Estimates, from a fitted model

# ML-estimated band-gap energy [electron-volts]; ML-estimated mean atomic volume [Å³]; ML-estimated thermal conductivity [W/(m K)]; ML-estimated heat of formation [eV/atom]; ML-estimated Debye temperature θ_D [K]
RbCaCl3 is 7.86 30 1.6 -2.62 230
Nd(AlSe2)3 is 2.31 25 0.8 -1.38 245
CdS$_{0.02}$Te$_{0.98}$ is 1.46 33 3.4 -0.51 158
Bi1 Lu1 O4 (P2/c) is 2.32 12.8 3.5 -2.20 302
CsPbI0.33Br2.67 is 2.30 39 0.24 -1.38 118
Ag2 Ge1 Te4 Zn1 is 0.80 30 1.0 -0.21 177
Na$_{1.8}$Cu$_{0.2}$Si$_{2}$Hg$_{3}$S$_{8}$ is 2.45 23 0.68 -0.70 199
Na$_{0.86}$Cu$_{0.14}$In$_{5}$S$_{8}$ is 2.01 23 2.0 -0.80 250
K3NaPbCl6 is 4.19 29 0.57 -1.89 188
Cd0.3Zn0.7InPSe is 1.72 25 4.6 -0.57 261
Be3 H4 O10 V2 is 3.57 10.0 3.8 -2.16 510
Cu1 Se3 Sr1 Y1 (Cmcm) is 2.10 24 1.4 -1.76 238
Br6 Mn4 Nd6 S16 Se1 is 1.66 24 1.0 -1.54 230
Ce$_{0.75}$C$_{0.25}$N is 2.34 15.0 3.5 -1.47 348
Al2 Co1 Ir1 O6 is 1.27 9.4 6.4 -2.24 518
Gd1 K1 O3 (R$\bar{3}$) is 3.75 16.2 2.8 -2.45 311
Ba$_{2}$B$_{3.6}$Fe$_{0.4}$H$_{2}$O$_{9}$ is 3.17 11.6 2.2 -2.56 365
rubidium tetrathiophosphate (Pmn2$_{1}$) is 3.64 30 0.80 -1.21 170
O6 Rb1 Sc1 Si2 (P6$_{3}$mc) is 6.46 13.5 3.4 -3.26 552
AsS$_{0.6}$Se$_{2.4}$ is 1.83 27 1.3 -0.10 156
K$_{0.95}$Li$_{0.05}$Cl is 8.29 31 3.6 -2.26 231
Ba3 Cd6 Li3 P7 is 1.30 23 2.0 -0.73 291
Cu0.3Ba0.7Ga2O4 is 3.05 13.5 2.8 -2.35 397
KFe(IO3)4 is 2.46 15.4 1.5 -0.73 251
Sr2MgMo0.9W0.1O6 is 2.70 12.3 3.6 -2.90 484
Cs2 Ge3 Hg1 Se8 is 2.17 31 0.46 -0.64 145
Cl6 Cs2 Gd1 K1 is 5.89 35 0.8 -2.48 170
In$_{0.05}$Ga$_{0.95}$N is 3.06 11.7 47 -0.68 608
Zn$_{2}$SbP$_{0.03}$N$_{2.97}$ is 1.73 12.9 15 -0.10 468
K2 Rh1 Sb1 Se4 is 1.09 27 1.0 -0.78 188
Co1 La2 Mn1 S6 is 0.89 20 1.3 -1.62 288
Er$_{2}$Se$_{2.4}$S$_{0.6}$ is 2.11 26 1.8 -2.14 233